formula & symmetry & method & α$_V$/3 at 300 K [×10⁻⁶ K⁻¹] \\
\hline
InGaSbSe & P1 & ML-r²SCAN+rVV10 & 7.8 \\